Estimates, from a fitted model

Columns: ML-estimated volume per atom [Å³/atom]; ML-estimated heat conductivity [W/(m K)]; ML-estimated bulk modulus [GPa]; ML-estimated highest phonon frequency [cm⁻¹]
Rb2Ba3As4O14: 17.5, 1.5, 43.0, 925
Eu₄ErGa₃O₁₂: 13.0, 4.1, 153, 702
As2Mg2S5: 22, 1.9, 33.0, 420
Se₀.₉₂Te₀.₀₈O₂: 14.7, 1.5, 33.0, 895
YbNiTe₃: 25, 1.6, 51, 197
Eu₃AlAs₃: 27, 1.5, 50, 285
InSe₂O₅F: 14.7, 2.1, 30.3, 880
Zn₂CrBi₃O₈: 13.7, 1.4, 92, 696
Pd₂NO₃: 12.5, 5.8, 63, 1140
LiAl2NiF9: 10.8, 3.7, 81, 708
Sr₅BF₁₃: 14.7, 1.8, 65, 716
Sr₂Li₂Mn₂PO₄F₉: 12.3, 1.4, 60, 1030
Lu4GaSbS9: 21, 1.0, 70, 388
C₄H₄HgN₂Br₂O [P2₁/c]: 14.5, 1.2, 10.1, 3117
Li₂CoP₄H₁₆C₂O₁₆: 9.5, 1.7, 28.1, 2997
ordered ErSeI₀.₅Br₀.₅: 32, 1.7, 25.7, 217
KNaTiF₆: 15.2, 1.9, 28.9, 655
Rb₂In₂SiO₆: 15.7, 2.5, 82, 934
Li₂HgGeSe₄: 24, 1.2, 39.0, 386
SrTe2H2O8: 12.3, 1.6, 61, 1766
SbS₂₄Al₀.₁₈I₂.₈₂: 28, 1.2, 11.0, 573
Ni₂Se₃: 17.1, 9, 83, 259
GaSb0.1As0.9: 23, 14, 72, 270
GdFe2S4: 19.7, 2.1, 62, 384